Q: What does ML-DFT-r2SCAN give for Zr₈C₃Ge₂ (space group C2/m, No. 12)?
A: The electronic DOS at the Fermi energy is 0.54 per eV per atom.

Q: What does ML-r²SCAN+SOC give for BaLaMgNbO6 (space group F-43m)?
A: The spin-splitting energy ΔE (VB) is 0.0 meV.

Task: estimate the ML-r²SCAN+rVV10 with HSE06 band edges result for the YPt₃ (110) [Pm3̄m]/Y₃TaO₇ (010) [C222₁] interface, fit 2 (remark: this method failed a lab check).
Answer: Schottky barrier Φ_p 2.9 eV

Q: What does ML-r²SCAN+rVV10 give for a neutral erbium-site vacancy (V_Er) in Er₃CoSi₄Ni₆W₂F (space group P6̄, No. 174) (remark: 4f moments left out)?
A: The vacancy-induced change in total magnetic moment is 0.01 μ_B.